Calculated results with some random noise added

With approximate HSE06, we obtain for Ge on Zr's site next to interstitial F in monoclinic ZrO2 (P21/c) (remark: Ge_Zr–F_i can rearrange into a lower defect; the host may rearrange around F_i(0); F_i can rearrange into a lower defect) a binding energy (positive if they attract) (Ge_Zr(0) + F_i(0) → Ge_Zr–F_i(0)) of 0.64 eV.
With approximate r2SCAN, we obtain for Pd migration by the interstitial mechanism in HfO2 (Pca21) (polar orthorhombic, charge 0) a migration barrier (along [0 0 1]) of 1.01 eV.
With approximate HSE06, we obtain for an indium–zinc defect pair (InGa–ZnGa) in β-gallium oxide a transition level below conduction band (+1/0) of 3.92 eV.
Calculations on Sc migration by the vacancy mechanism in BN (F-43m) (zinc-blende, on B's site, paired with a vacancy of B, charge -3) with approximate r2SCAN yield a migration barrier (in all three dimensions) of 4.07 eV.
Calculations on a scandium–fluorine defect pair (Sc_Ga–Fᵢ) in hexagonal gallium nitride with approximate HSE06 (remark: Sc_Ga–F_i(+1) can rearrange into a lower defect; Sc_Ga–F_i can rearrange into a lower defect; the host may rearrange around Sc_Ga–F_i(+1); F_i can rearrange into a lower defect) yield a binding energy (positive if they attract) (Sc_Ga(0) + F_i(+1) → Sc_Ga–F_i(+1)) of -0.22 eV.
With approximate HSE06, we obtain for a fluorine–gallium defect pair (FO–GaHf) in HfZrO₄ (HZO) (Pc) (an ordered alloy) a transition level below conduction band (+1/0) of 4.99 eV.
With approximate HSE06, we obtain for Ge on Y's site next to Zr on Y's site in cubic Y2O3 (Ia-3) (remark: some electrons of Ge_Y(-2) may be the host's own) a binding energy (positive if they attract) (Ge_Y(-2) + Zr_Y(0) → Ge_Y–Zr_Y(-2)) of 0.82 eV.
With approximate HSE06, we obtain for a hafnium–vacancy defect pair (HfAl–VO) in alpha-alumina (R3̄c) a binding energy (positive if they attract) (Hf_Al(+1) + v_O(0) → Hf_Al–v_O(+1)) of 0.91 eV.
Calculations on a carbon–copper defect pair (C_Si–Cuᵢ) in α-quartz silica (P3₂21) with approximate HSE06 (remark: C_Si–Cu_i(-2) can rearrange into a lower defect; the host may rearrange around C_Si–Cu_i(-2); some electrons of C_Si–Cu_i(-2) may be the host's own; C_Si–Cu_i(-3) can rearrange into a lower defect; the host may rearrange around C_Si–Cu_i(-3); some electrons of C_Si–Cu_i(-3) may be the host's own; C_Si–Cu_i(-3) may not be converged; C_Si–Cu_i can rearrange into a lower defect) yield a transition level above valence band (-2/-3) of 7.69 eV.
Calculations on Oᵢ diffusion in bulk 2H-molybdenum disulfide (P6₃/mmc) (q=0) with approximate HSE06 yield a migration barrier (within the (0 0 1) plane) of 2.18 eV.
With approximate r2SCAN, we obtain for vacancy-mediated nickel diffusion on the tantalum sublattice in WC-type tantalum nitride (P6̄m2) a migration barrier (within the (0 0 1) plane) of 3.22 eV.
Calculations on a tin–vacancy defect pair (SnGe–VGe) in zinc blende SiGe (an ordered alloy) with approximate HSE06 (remark: Sn_Ge–v_Ge(0) can rearrange into a lower defect; Sn_Ge(0) can rearrange into a lower defect; v_Ge(0) can rearrange into a lower defect) yield a binding energy (positive if they attract) (between neutral defects) of 0.39 eV.
Calculations on a magnesium–carbon defect pair (Mg_C–Cᵢ) in diamond (carbon) with approximate HSE06 yield a transition level above valence band (-1/-2) of 3.86 eV.
Calculations on N on Si's site next to interstitial H in diamond cubic Si (Fd-3m) with approximate HSE06 yield a binding energy (positive if they attract) (between neutral defects) of 2.18 eV.
With approximate HSE06, we obtain for a magnesium–oxygen defect pair (MgSi–OC) in 4H-silicon carbide (P6₃mc) a binding energy (positive if they attract) (Fermi level at the valence band's top) of 1.75 eV.
Calculations on C on N's site next to S on N's site in wurtzite AlN (P63mc) with approximate HSE06 yield a transition level above valence band (+1/0) of 1.73 eV.